These calculated values have been blurred a little, so none is exact

1. Al2O3, C(i) carrying total charge -2, θ-phase: approximate r2SCAN migration energy (along [0 1 0]) 1.23 eV
2. SiC, +4 state of the Ge interstitial, 3C: approximate r2SCAN rate-limiting migration barrier (in all three dimensions) 4.04 eV